Estimated by a model fitted to DFT

MoP(101̄1) (P6̄m2)/AuSn(101̄0) (P6₃/mmc) was studied in estimated r2SCAN+rVV10, where its work of separation equals 2.1 J/m². Within estimated r2SCAN+rVV10, TaAs₂(201̄) (C2/m)/SnS₂(0001) (P3̄m1) (remark: this method failed a lab check: work of separation) is found to have a work of separation of 0.3 J/m². ScPt(110) (Pm3̄m)/YSi₂(103) (I4₁/amd) was studied in estimated r2SCAN+rVV10, where its work of separation equals 2.2 J/m². Co(0001) on GeO2(101) (rutile structure) was studied in estimated r2SCAN+rVV10 (remark: this method failed a lab check: a work of adhesion's change between two substrates), where its work of separation equals 2 J/m². PaAs₂(001) (P4/nmm)/PdTe(101̄0) (P6₃/mmc) was studied in estimated r2SCAN+rVV10, where its work of separation equals 0.7 J/m². Within estimated r2SCAN+rVV10, TiC(100) (Fm3̄m)/CsICl₂(101̄1) (R3̄m) (remark: this method failed a lab check: work of separation) is found to have a work of separation of 0.7 J/m². Within estimated r2SCAN+rVV10, Pm-3m TbMg(100) on R-3m RbLaS2(0001) (remark: this method failed a lab check: work of separation) is found to have a work of separation of 0.4 J/m². Within estimated r2SCAN+rVV10, PbS(110) (Fm3̄m)/CdSe(100) (F4̄3m) is found to have a work of separation of 0.6 J/m². Pbcn AlTaO4(010) on F-43m CdTe(100) was studied in estimated r2SCAN+rVV10, where its work of separation equals 0.5 J/m². MgAg(100) (Pm3̄m)/IrGe(011) (Pnma) was studied in estimated r2SCAN+rVV10, where its work of separation equals 2.4 J/m². Within estimated r2SCAN+rVV10, Cu3Au(111) on V-ended VB2(0001) (aluminium diboride structure) (remark: this method has passed no lab check, and failed one on pairs that react) is found to have a work of separation of 4.1 J/m². ZnPtF₆(011̄2) (R3̄)/TcP₃(100) (Pnma) was studied in estimated r2SCAN+rVV10, where its work of separation equals 0.9 J/m². Within estimated r2SCAN+rVV10, Ni₃Sn₄(001) (C2/m)/Mo₂N(001) (I4₁/amd) is found to have a work of separation of 2.5 J/m². Pb(100) (Fm3̄m)/Fe₃Al(110) (Fm3̄m) was studied in estimated r2SCAN+rVV10, where its work of separation equals 1.8 J/m². CoSi(100) (P2₁3)/AuZn(100) (Pm3̄m) was studied in estimated r2SCAN+rVV10, where its work of separation equals 3 J/m². Within estimated r2SCAN+rVV10, P63/mmc Co(0001) on Fm-3m ScB12(111) is found to have a work of separation of 5.7 J/m². Within estimated r2SCAN+rVV10, PtSe₂(0001) (P3̄m1)/V₃Si(100) (Pm3̄n) is found to have a work of separation of 2.4 J/m². Within estimated r2SCAN+rVV10, F-43m BN(100) on Cmcm DyCl3(001) is found to have a work of separation of 0.7 J/m². Within estimated r2SCAN+rVV10, the Sr(111)–BaO(110) interface (remark: this method failed a lab check: a work of adhesion's change between two substrates) is found to have a work of separation of 0.9 J/m². TiAl(101) (P4/mmm)/Mg₂GeO₄(111) (Fd3̄m) was studied in estimated r2SCAN+rVV10 (remark: this method failed a lab check: work of separation), where its work of separation equals 3.2 J/m². Within estimated r2SCAN+rVV10, Pd(110) (Fm3̄m)/Sc₂C(011̄1) (P3̄m1) is found to have a work of separation of 3.7 J/m². Within estimated r2SCAN+rVV10, Ir₂P(111) (Fm3̄m)/Pd₃P₂S₈(0001) (P3̄m1) (remark: this method failed a lab check: work of separation) is found to have a work of separation of 0.9 J/m². Fm-3m Al(100) on I-4 ZnAl2Se4(100) was studied in estimated r2SCAN+rVV10 (remark: this method failed a lab check: work of separation), where its work of separation equals 0.5 J/m². Within estimated r2SCAN+rVV10, P4/mmm TiAl(001) on Pnnm CrB4(001) is found to have a work of separation of 5.4 J/m².